Machine-learning estimates, not calculations

compound, symmetry, case, functional, remark, result
antiferrodistortive SrTiO3, -, B on the Ti site next to an Y atom occupying a Sr site, ML-predicted HSE06, shallow levels aren't counted, transition level above valence band (+1/0) 0.58 eV
theta-Al2O3, -, Ag_Al-B_Al pair, ML-predicted HSE06, -, binding energy with pair and constituents neutral 0.7 eV
Cu2O, Pn-3m, C_i interstitial beside arsenic in place of one oxygen atom, estimated HSE06, shallow levels aren't counted, transition level above valence band (0/-1) 1.53 eV
4H-SiC, P63mc, B on the C sublattice and the Ag_C substitutional defect on neighbouring sites, ML-estimated HSE06, -, pair binding energy for a Fermi level at mid-gap 0.65 eV